Estimated by a model fitted to DFT

Crystal	Functional	Remark	Result
Ca-terminated CaZrO3 (010) with an Al (111) overlayer	ML-predicted r2SCAN+rVV10	this method failed a lab check: a work of adhesion's change between two substrates	work of interfacial separation per unit area 1.2 J/m2
Pd4S (100) (P-421c) on a TmMg (110) (Pm-3m) substrate	ML-predicted r2SCAN+rVV10	-	interface separation energy 4.2 J/m2
CuI (110) (F-43m) on a Pb2OClF (001) (Cmme) substrate	ML-predicted r2SCAN+rVV10	-	interface separation energy 0.3 J/m2
Pt3Te4 (0001) (R-3m) on a LaZn (111) (Pm-3m) substrate	ML-predicted r2SCAN+rVV10	-	interface separation energy 1.5 J/m2
CsCl (110) (Pm-3m) on a MgH2 (110) (P42/mnm) substrate	ML-predicted r2SCAN+rVV10	-	interface separation energy 0.3 J/m2
RbYS2 (10-14) (R-3m) on a RbNdS2 (10-14) (R-3m) substrate	ML-predicted r2SCAN+rVV10	-	interface separation energy 1 J/m2
TiAl (001) (P4/mmm) on a CaF2 (110) (Fm-3m) substrate	ML-predicted r2SCAN+rVV10	this method failed a lab check: work of separation	interface separation energy 0.8 J/m2
NbFeSb (110) (F-43m) on a Cu2CdSiTe4 (110) (I-42m) substrate	ML-predicted r2SCAN+rVV10	-	interface separation energy 1.6 J/m2